Values estimated by a neural network for known or invented materials:

1. MgWO₄(010) covered by Mg(0001): ML-r2SCAN+rVV10 (remark: this method failed a lab check) work of separation 0.67 J/m²
2. Ir(111) on MoN-ended MoN(11−20) (δ-MoN structure): ML-r2SCAN+rVV10 (remark: this method failed a lab check) work of separation 4.17 J/m²
3. Li₂O(111) covered by V(110): ML-r2SCAN+rVV10 (remark: this method failed a lab check) work of separation 0.81 J/m²
4. rutile-structured TiO₂(100) covered by Pd(111): ML-r2SCAN+rVV10 (remark: this method failed a lab check) work of separation 0.79 J/m²
5. rutile-structured GeO₂(101) covered by Au(001): ML-r2SCAN+rVV10 (remark: this method failed a lab check) work of separation 0.93 J/m²
6. MgF₂(101) covered by Au(001): ML-r2SCAN+rVV10 (remark: this method failed a lab check) work of separation 0.45 J/m²
7. N-ended Ta₂N(11−21) covered by Ir(001): ML-r2SCAN+rVV10 (remark: this method failed a lab check) work of separation 3.97 J/m²
8. MoN(10−10) covered by Sb(0001): ML-r2SCAN+rVV10 (remark: this method failed a lab check) work of separation 0.65 J/m²
9. TaB(111) covered by Cr(110): ML-r2SCAN+rVV10 (remark: this method failed a lab check) work of separation 4.59 J/m²
10. Bi₂O₃(−101) covered by Pt(001): ML-r2SCAN+rVV10 (remark: this method failed a lab check) work of separation 1.28 J/m²
11. Al(001) on Y-ended YB2(0001) (aluminium diboride structure): ML-r2SCAN+rVV10 (remark: this method failed a lab check) work of separation 2.63 J/m²
12. ThO₂(110) covered by Al₃Sc(111): ML-r2SCAN+rVV10 (remark: this method failed a lab check) work of separation 1.14 J/m²
13. SnO(001) covered by Rh(001): ML-r2SCAN+rVV10 (remark: this method failed a lab check) work of separation 2.54 J/m²
14. Nb₂O₅(111) covered by Ga(010): ML-r2SCAN+rVV10 (remark: this method failed a lab check) work of separation 0.76 J/m²
15. PdCoO₂(01−12) covered by CuPd(110): ML-r2SCAN+rVV10 (remark: this method failed a lab check) work of separation 2.16 J/m²
16. Si-ended W₅Si₃(110) covered by Nb(110): ML-r2SCAN+rVV10 (remark: this method failed a lab check) work of separation 4.20 J/m²